This document contains no calculations or measurements, only machine-learned estimates of what each named method would give. Some random noise has been added.

For the In(101)/MgF2(110) (rutile structure) interface with 0.45 ML of P (remark: not checked against measurements), the ML-predicted r2SCAN relaxed work of separation (cost per unit area of detaching the film, with the impurity on the more favourable face) is 0.31 J/m2.
Evaluating the relaxed separation work (lower of the values for leaving the impurity on the film or on the substrate) for Si-ended FeSi-type CoSi(111) coated with Mo(110), with 5.0e14 B atoms per square centimetre at the boundary (remark: this method has passed no lab check, and failed one on pairs that react) with ML-predicted r2SCAN+rVV10 gives 4.6 J/m2.
Our ML-predicted r2SCAN+rVV10 estimate of the impurity-modified work of separation for the Au(111)/rutile-type RuO2(110) boundary decorated with 9.4 Mn atoms per square nanometre (remark: this method has passed no lab check, and failed one on pairs that react) is 2.4 J/m².
In the ML-predicted r2SCAN description of the interface between Au(111) and IrO2(110) (rutile structure) containing 2.5 atoms/nm² of Cl (remark: not checked against measurements), the separation energy per unit area (after relaxation, impurity kept on the side that minimizes the energy) is about 0.7 J/m2.
